Estimates, from a fitted model

Columns: ML-estimated band gap [electron volts]; ML-estimated thermal conductivity [W/m·K]
Ir0.54Pb0.46O2 = 0.32 3.80
SrLa2Ti2.6Zr0.4O10 = 3.5 1.38
As4Ru = 0.31 8.4
monoclinic Cs1.97Rb0.03LiYI6 (P2_1/c) = 4.0 0.422
AlAsSeSn = 1.0 4.66
RbFeBr4 = 2.1 1.00
Eu0.13Tb0.87NbO4 = 4.6 2.72
Cs2In2Mn4S14Si3 = 2.8 0.98